Estimates for ideal, clean interfaces

formula, theory, remark, result
Re(0001)–SrVO₃(110) (cubic perovskite structure) interface, ML-estimated r²SCAN+rVV10, "this method has passed no lab check, and failed one on pairs that react", interface separation energy 1.63 J m⁻²
Ru(0001) (P6₃/mmc)/NaH(100) (Fm-3m) interface, ML-estimated r²SCAN+rVV10, this method failed a lab check: work of separation, work of separation per unit area 1.32 J m⁻²
P-3m1 MgI2(0001) on Fm-3m K2Te(111), ML-estimated r²SCAN+rVV10, -, work of separation per unit area 0.15 J m⁻²
Pt(001)–VN(001) (rock salt structure) interface, ML-estimated r²SCAN+rVV10, "this method has passed no lab check, and failed one on pairs that react", interface separation energy 2.66 J m⁻²
Pm-3m Ti3AlN(100) on Pnma SrZrO3(010), ML-estimated r²SCAN+rVV10, this method failed a lab check: work of separation, work of separation per unit area 2.86 J m⁻²
TaS₂(0001) (P6₃/mmc)/VNi₃(001) (I4/mmm) interface, ML-estimated r²SCAN+rVV10, -, work of separation per unit area 2.48 J m⁻²
Al(111) (Fm-3m)/OsP₂(101) (Pnnm) interface, ML-estimated r²SCAN+rVV10, this method failed a lab check: work of separation, work of separation per unit area 2.44 J m⁻²
BaSnO₃(110) (Pm-3m)/CoAl₂O₄(110) (Fd-3m) interface, ML-estimated r²SCAN+rVV10, -, work of separation per unit area 3.14 J m⁻²
Ga₂AsP(001) (P-4m2) [zincblende (100)]/Ba₂MgWO₆(100) (Fm-3m) interface, ML-estimated r²SCAN+rVV10, -, work of separation per unit area 1.54 J m⁻²
P213 PdGa(110) on Pnnm InS(100), ML-estimated r²SCAN+rVV10, this method failed a lab check: work of separation, work of separation per unit area 1.01 J m⁻²
CaMg₂Sb₂(10-11) (P-3m1)/NiF₂(101) (P4₂/mnm) interface, ML-estimated r²SCAN+rVV10, -, work of separation per unit area 0.76 J m⁻²
Fd-3m SrPd2(100) on Pnma Ir2Si(001), ML-estimated r²SCAN+rVV10, -, work of separation per unit area 2.79 J m⁻²
TlBiS₂(10-14) (R-3m)/MgO(100) (Fm-3m) interface, ML-estimated r²SCAN+rVV10, -, work of separation per unit area 0.47 J m⁻²
BaPd(010) (Cmcm)/V₂B₃(111) (Cmcm) interface, ML-estimated r²SCAN+rVV10, -, work of separation per unit area 1.65 J m⁻²
YIr₂(100) (Fd-3m)/K(111) (Im-3m) interface, ML-estimated r²SCAN+rVV10, -, work of separation per unit area 1.43 J m⁻²
CdTe(110) (F-43m)/CsAgO(101) (I4/m) interface, ML-estimated r²SCAN+rVV10, -, work of separation per unit area 0.47 J m⁻²
TaRu(101) (P4/mmm)/SrNb₂O₆(010) (P2₁/c) interface, ML-estimated r²SCAN+rVV10, this method failed a lab check: work of separation, work of separation per unit area 2.02 J m⁻²
PtS(101) (P4₂/mmc)/Sr₃SiO(001) (Pnma) interface, ML-estimated r²SCAN+rVV10, -, work of separation per unit area 1.87 J m⁻²
HfRu(110) (Pm-3m)/In(101) (I4/mmm) interface, ML-estimated r²SCAN+rVV10, -, work of separation per unit area 2.7 J m⁻²
RhSi(100) (P2₁3)/BaSiO₃(001) (P2₁2₁2₁) interface, ML-estimated r²SCAN+rVV10, this method failed a lab check: work of separation, work of separation per unit area 0.78 J m⁻²
TaC(100) (Fm-3m)/As₂S₃(010) (P2₁/c) interface, ML-estimated r²SCAN+rVV10, this method failed a lab check: work of separation, work of separation per unit area 0.59 J m⁻²
Zr₃O(0001) (R-3c)/NiS(02-21) (R3m) interface, ML-estimated r²SCAN+rVV10, -, work of separation per unit area 4.09 J m⁻²
Fm-3m LaH2(111) on Pm-3n V3Sn(100), ML-estimated r²SCAN+rVV10, -, work of separation per unit area 2.15 J m⁻²
Sr(111) on VC(110) (rock salt structure), ML-estimated r²SCAN+rVV10, "this method has passed no lab check, and failed one on pairs that react", interface separation energy 2.63 J m⁻²
ScSb(100) (Fm-3m)/RuTe₂(100) (Pa-3) interface, ML-estimated r²SCAN+rVV10, this method failed a lab check: work of separation, work of separation per unit area 0.63 J m⁻²
CdSe(110) (F-43m)/LaYO₃(100) (Pnma) interface, ML-estimated r²SCAN+rVV10, -, work of separation per unit area 1.1 J m⁻²
Pm-3m YAg(100) on P4/mmm TiAl(110), ML-estimated r²SCAN+rVV10, -, work of separation per unit area 2.45 J m⁻²
TaSi₂(10-11) (P6₄22)/Ta₂C(10-10) (P-3m1) interface, ML-estimated r²SCAN+rVV10, -, work of separation per unit area 5.21 J m⁻²
Sc₄C₃(110) (I-43d)/K₃OI(110) (Pm-3m) interface, ML-estimated r²SCAN+rVV10, -, work of separation per unit area 1.21 J m⁻²
MoO₂(100) (P4₂/mnm)/Re(0001) (P6₃/mmc) interface, ML-estimated r²SCAN+rVV10, -, work of separation per unit area 3.29 J m⁻²
LuMg(110) (Pm-3m)/SnF₃(110) (Fm-3m) interface, ML-estimated r²SCAN+rVV10, this method failed a lab check: work of separation, work of separation per unit area 3.48 J m⁻²
Pbcn Mo2C(101) on Fm-3m LaSe(100), ML-estimated r²SCAN+rVV10, -, work of separation per unit area 2.1 J m⁻²